Compound & Space group & Method & Estimated least direct gap [eV] \\
\hline
Pb$_5$O$_4$(O$_2$) & C2/m & ML-HSEsol & 1.99 \\